compound, symmetry, functional, birefringence value (Δn) at λ = 589 nm
W2Se3(SbSe4)2, Pnnm, ML-r2SCAN shifted to the HSE06 gap, 0.68
barium hydride, Pnma, ML-r2SCAN shifted to the HSE06 gap, 0.030
C18H13NPd2, P-1, ML-r2SCAN+rVV10 shifted to the HSE06 gap, 0.56
Ca4Ru3O10, Pbca, ML-r2SCAN+U shifted to the HSE06 gap, 0.73
CsDyW2O8, P2/c, ML-r2SCAN shifted to the HSE06 gap, 0.067
Sr2Cd3Sb2As4, P-1, ML-r2SCAN+rVV10 shifted to the HSE06 gap, 0.68
beta-magnesium sulphate, -, ML-r2SCAN shifted to the HSE06 gap, 0.0133
C5H12N2S, C2/c, ML-r2SCAN+rVV10 shifted to the HSE06 gap, 0.27
titanium oxydifluoride, C222_1, "an ML model of an independent-particle absorption spectrum (r2SCAN+rVV10, shifted to HSE06's gap)", 0.184
Cu2AgBP7, Pna21, ML-r2SCAN shifted to the HSE06 gap, 0.27
Rb3CoBr5, I4/mcm, ML-r2SCAN+U+rVV10 shifted to the HSE06 gap, 0.0078
Fe3Te4S2O15, P2_1, ML-r2SCAN+U shifted to the HSE06 gap, 0.129
Ba16CaMg7I16O16, I4/mmm, ML-r2SCAN shifted to the HSE06 gap, 0.0131
CsAlP2S7, C2, ML-r2SCAN+rVV10 shifted to the HSE06 gap, 0.163
InGa3B3N7, P-4, ML-r2SCAN shifted to the HSE06 gap, 0.046
Ce2Y5Np3Br18Cl12, P-1, ML-r2SCAN+rVV10 shifted to the HSE06 gap, 0.080
Rb4TiSi3Ru3O17, Ccce, ML-r2SCAN shifted to the HSE06 gap, 0.84
Rb3Tb2Cl9, R-3c, ML-r2SCAN+rVV10 shifted to the HSE06 gap, 0.0194
KTl2AlSe3, P21/m, ML-r2SCAN+rVV10 shifted to the HSE06 gap, 0.241
MnCoICl3, P-1, ML-r2SCAN+U+rVV10 shifted to the HSE06 gap, 0.122
indium(III) bromide, C2/m, ML-r2SCAN+rVV10 shifted to the HSE06 gap, 0.031
Sr3Al2S6, C2/c, ML-r2SCAN shifted to the HSE06 gap, 0.046
Cu2Al6O5(BO3)4, Cm, ML-r2SCAN shifted to the HSE06 gap, 0.071
FrRb5Mg2O5, Cm, ML-r2SCAN shifted to the HSE06 gap, 0.043
C7H9IClNO4, C2/c, ML-r2SCAN+rVV10 shifted to the HSE06 gap, 0.28
Cs2B2TeSe3, C2, ML-r2SCAN+rVV10 shifted to the HSE06 gap, 0.28
Y2PuMn3Cd2O13, P4/nbm, ML-r2SCAN+U shifted to the HSE06 gap, 0.071
BaAg6Ge2TeS7, P2_1/c, ML-r2SCAN shifted to the HSE06 gap, 0.130
Rb3In2P3, P2_1/m, ML-r2SCAN+rVV10 shifted to the HSE06 gap, 0.37
CaCdSbI, R-3m, ML-r2SCAN+rVV10 shifted to the HSE06 gap, 0.241
Cs2LiPu2AgS6, Cmcm, ML-r2SCAN+rVV10 shifted to the HSE06 gap, 0.67
Cs8Zn7As7PIr, Pm, "an ML model of an independent-particle absorption spectrum (r2SCAN+rVV10, shifted to HSE06's gap)", 0.66